* LiPd2Bi (P4mm): ML-HSE06 predicted energy gap 0.00 eV